# ML estimates for possibly hypothetical materials

With ML-HSE06, we obtain for AgInO₂ (R3̄m) (remark: without LO-TO splitting) a maximum zone-center phonon frequency (no LO-TO splitting) of 636 1/cm. With ML-r2SCAN, we obtain for YAu2Ga3 (C2/m) an unscreened plasma frequency of 4.24 eV. Calculations on the BiIn₂ (112̄0) surface (P6₃/mmc) with ML-r²SCAN+rVV10 yield a surface energy σ of 0.47 J/m². Calculations on Bi₂Br₉Cs₃ perovskite with ML-r²SCAN+rVV10 yield a m_h of 1.09 m_0.